Machine-learning estimates, not calculations

Q: What does ML-estimated r2SCAN give for vacancy-assisted Cl on C sites (with V_C) in the 0 charge state in diamond?
A: The migration barrier is 6.52 eV.

Task: estimate the ML-r2SCAN result for vacancy-mediated W_Ga (V_Ga partner) with charge 0 in GaAs in F-43m (zinc-blende).
Answer: migration barrier 2.15 eV